These calculated values have been blurred a little, so none is exact

## monoclinic hafnium(IV) oxide (P21/c), (Ba_Hf + Zr_Hf) complex
approximate HSE06 hybrid DFT results
remark: the host may rearrange around Ba_Hf–Zr_Hf(0); the host may rearrange around Ba_Hf(0)
binding energy of the complex (neutral defects, positive = bound): -0.37 eV